Properties predicted by machine learning:

triclinic Cs4Te2Se3S in P1 by ML-r²SCAN+rVV10 → shear elastic modulus 8.5 GPa
Ra4Sb4Se11 in Pnnm by ML-HSE06 hybrid DFT → predicted electronic band gap 1.59 eV
SiC(110) (F-43m)/SiO2(101) (P4_12_12) heterointerface by ML-r²SCAN+rVV10 with HSE06 band edges → valence band offset (SiC relative to SiO2) 2.74 eV
Al11Fe4Ni2Ru13 in Fm-3m by ML-r2SCAN meta-GGA → shear elastic modulus 120 GPa
monoclinic TiAlCrIrPt4O12 in Pc by ML-HSE06 hybrid DFT → predicted electronic band gap 0.62 eV
monoclinic Ba2Mg3O5 in C2/m by ML-r2SCAN meta-GGA → mh* 2.14 mₑ
R-3 CaSnO3(01-12) on P-43m Cu3TaTe4(110) by ML-r²SCAN+rVV10 (remark: this method failed a lab check) → W_sep 0.73 J/m2
a-Hf50Ge26Si5Se19 (at.%) by ML-r²SCAN+rVV10 (remark: a learned potential made the glass) → formation energy -0.73 eV/atom
Zn0.9375Mg0.0625S/GaP0.9375Sb0.0625 on GaP(001) by ML-HSE06+SOC (remark: this method failed a lab check) → valence band offset (Zn0.9375Mg0.0625S relative to GaP0.9375Sb0.0625) -1.39 eV
NiAl(110) deposited on rutile-type SiO2(100) by ML-r²SCAN+rVV10 with HSE06 band edges → Schottky barrier height for electrons 2.63 eV
EuPS3 in P21/c, (100) surface, from the bulk band edges by ML-HSE06 hybrid DFT → VBM depth below vacuum 5.33 eV
monoclinic WO(Sb2O7) in C2/m, neutral O monovacancy, O-rich by ML-r²SCAN+rVV10 → formation energy E_f 2.38 eV
orthorhombic Tb3Ga5 in Pnma, (100) surface by ML-r2SCAN meta-GGA → vacuum work function 3.57 eV
monoclinic Sr4GeO2 in Cc, neutral O monovacancy, O-rich by ML-r²SCAN+rVV10 → formation energy E_f 6.65 eV
Sn3Bi in P-4m2 by ML-r2SCAN meta-GGA → orientation-averaged linear expansion coefficient α(300 K) 9.5 ppm/°C
trigonal Bi4InTe7 in P-3m1, (0001) surface by ML-r2SCAN meta-GGA → vacuum work function 4.87 eV
triclinic CaScB3O7 in P-1 by ML-r²SCANh → predicted electronic band gap 6.19 eV
K8VCl3O4 in Cm by ML-r²SCAN+rVV10 → enthalpy of formation -1.93 eV/atom
triclinic ZnCr2Cd3CoS8 in P-1, neutral Co monovacancy, Co-rich by ML-r2SCAN meta-GGA → formation energy E_f 1.64 eV
orthorhombic Ba3Ga5 in Cmcm by ML-r2SCAN meta-GGA → electron-phonon resistivity at 300 K 114 μΩ-cm
zinc-blende BN(110) covered by orthorhombic TiGe2(010) by ML-r²SCAN+rVV10 (remark: this method failed a lab check) → W_sep 0.87 J/m2
cubic Pd in Fm-3m, dilute P dopant by ML-r2SCAN meta-GGA → solution enthalpy referenced to the pure solute element -0.94 eV
orthorhombic Ba3Fe2O5 in Immm, (001) surface, from the bulk band edges by ML-HSE06 hybrid DFT → VBM depth below vacuum 2.62 eV
Fr2NaAs3O9 in R3 by ML-r2SCAN meta-GGA → r2SCAN electronic dielectric constant 2.57
a-Cu8Se83S9 (at.%) by ML-r2SCAN meta-GGA (remark: a learned potential made the glass) → εs 9.4
P63/mmc Mg(0001) on R-3 CaPdF6(11-20) by ML-r²SCAN+rVV10 (remark: this method failed a lab check) → W_sep 6.24 J/m2
ML h-BN in contact with NbC(100) by ML-r²SCAN+rVV10 → energy per unit area to separate the interface into unrelaxed slabs 0.41 J/m2
La2BiS5 in Pbam, (231) surface by ML-r2SCAN meta-GGA → vacuum work function 4.77 eV
orthorhombic Sc3Ta2In2Se8 in Imm2 by ML-r²SCAN+rVV10 → predicted electronic band gap 0.00 eV
rhombohedral LaRhO3 in R-3c by ML-r²SCAN+U → orientation-averaged linear expansion coefficient α(300 K) 6.9 ppm/°C
orthorhombic Ba3Sb4As8Ir2Pd4 in Amm2 by ML-r2SCAN meta-GGA → shear elastic modulus 38.8 GPa
hexagonal Mo3WSe8 in P-6m2 by an ML model of an optimally tuned hybrid → predicted electronic band gap 1.30 eV